Rough figures, taken from calculations and perturbed at random

approximate HSE06 gives the +4 state of Ru_int in ZrO2 (monoclinic, unpaired electrons: 2) an activation energy for migration (along [1 0 1]) of 3.11 eV.